{"formula": "Ra2CuO2N", "sg": "R-3m", "xc": "ML-r2SCAN+rVV10", "electron mass m* in the basal (ab) plane [mₑ]": 0.90}
{"formula": "Ag3I2F", "sg": "I4/mmm", "xc": "ML-r2SCAN", "electron mass m* in the basal (ab) plane [mₑ]": 0.251}
{"formula": "KZnCoF6", "sg": "P-31c", "xc": "ML-r2SCAN+U", "electron mass m* in the basal (ab) plane [mₑ]": 40}
{"formula": "RbLuMo2O8", "sg": "P-3m1", "xc": "ML-r2SCAN", "electron mass m* in the basal (ab) plane [mₑ]": 1.17}